{"compound": "Rb3TcO4", "space_group": "Pmn2_1", "method": "ML-HSE06", "estimated electronic band gap [eV]": 2.64}